Machine-learning estimates, not calculations

We ran ML-estimated r2SCAN+rVV10 on a C49 zirconium disilicide (010)/tetragonal zirconia(100) stack (remark: this method failed a lab check: work of separation) and found that its interfacial work of separation is 1.78 J m⁻².

When a titanium(0001) coating on Al-ended Ta<sub>2</sub>AlC(0001) is calculated with ML-estimated r2SCAN+rVV10 (remark: this method has passed no lab check, and failed one on pairs that react), the interfacial work of separation is 3.91 J m⁻².